Predictions of a model fitted to DFT for known or invented materials (not calculations).

With ML-r²SCAN, we obtain for the InAs (001)/MgPd interface an interfacial energy of 0.6 J/m2.

Calculations on the SiGe (110)/Nb3Se4 interface with ML-r²SCAN yield an interfacial energy of 1.0 J/m2.